Estimates, from a fitted model

# ML-estimated fundamental band gap [electronvolts]; ML-estimated static dielectric constant; ML-estimated thermal conductivity [W m⁻¹ K⁻¹]
Ba2TiGe2S8: 2.13, 16, 0.85
La0.1Ho0.9FeO2.992: 2.08, 27, 4.11
Ti0.08Ge0.92Te: 0.63, 90, 1.21
Zn3Cd0.01Hg0.99Se4: 1.49, 11, 1.73
Zr0.73Ti0.27S3: 1.57, 11, 3.32
Co3P3IO10: 3.60, 7.0, 2.96
Ca0.2Fe2.56Al0.07O4: 2.05, 23, 6.7
NbMgTe2: 0.54, 19, 2.42
Ga2Ge0.7Si0.3SnSe6: 1.84, 15, 0.81
ScSCl0.8I0.2: 2.78, 11, 3.55
Ho0.5Eu0.5FeO3: 1.83, 28, 3.67
Sr4I6O0.9S0.1: 4.72, 9, 0.55
GaBiSe3O9: 3.99, 16, 1.27
Sn0.6Si0.4S2: 2.78, 10, 2.28
VO4: 2.10, 6.3, 3.20
Cs0.46Rb0.54TeI3: 1.43, 11, 0.312
ScRbTe2: 1.70, 13, 1.50
I2PtC4O2: 2.22, 5.1, 2.72
Mg0.25Fe0.75GaS3: 1.39, 11, 2.70
Ba4Bi5S10Cl3: 1.55, 31, 0.59
Ta0.2ZnP0.8S3: 2.62, 9, 1.44
Ti3Sc2Ca3O12: 3.65, 57, 3.16
Sr2Ca0.92Ba0.08MoO6 (space group P21/c): 2.70, 20, 2.24
Tb6HgSi2Se14: 1.94, 17, 0.67